Compound, Space group, Case, Method, Remark, Transition level ε(+1/0) measured from the VBM [eV]
ordered GaSb0.25As0.75, "P-43m, cubic", Ce-on-Ga substitution, ML-r2SCAN+rVV10 with HSE06 band edges, further charges may be stable, 0.1